Estimated by a model fitted to DFT

Formula & System & Method & Binding energy E$_b$ (positive means attraction) for Fermi energy at mid-gap [eV] \\
\hline
β-Ga$_2$O$_3$ & Nb$_{Ga}$–Lu$_{Ga}$ & ML-HSE06 & 0.13 \\